Estimates for ideal, clean interfaces

estimated r²SCAN+rVV10 gives hexagonal Hf(0001) on a cubic Ge(111) substrate (remark: this method failed a lab check: work of separation) an ideal work of separation of 3.07 J/m2. estimated r²SCAN+rVV10 gives orthorhombic V2B3(010) on a cubic ScNiSb(110) substrate (remark: this method failed a lab check: work of separation) an ideal work of separation of 3.07 J/m2. estimated r²SCAN+rVV10 predicts that trigonal ZrTe2(0001) on a fcc Pd(111) substrate has an ideal work of separation of 1.51 J/m2. estimated r²SCAN+rVV10 predicts that cubic Mo3Ge(111) on a fcc Rh(111) substrate has an ideal work of separation of 5.02 J/m2. estimated r²SCAN+rVV10 gives bcc K(110) on a triclinic Te3SeO8(001) substrate (remark: this method failed a lab check: work of separation) an ideal work of separation of 0.92 J/m2. estimated r²SCAN+rVV10 predicts that C15 NdPt2(110) on a cubic TiRu(110) substrate has an ideal work of separation of 3.77 J/m2. estimated r²SCAN+rVV10 predicts that cubic VH2(111) on a bcc Mo(111) substrate has an ideal work of separation of 3.37 J/m2. estimated r²SCAN+rVV10 predicts that Zr(0001) on a ζ-Fe2N-type V2C(110) substrate (remark: this method has passed no lab check, and failed one on pairs that react) has an ideal work of separation of 4.31 J/m2.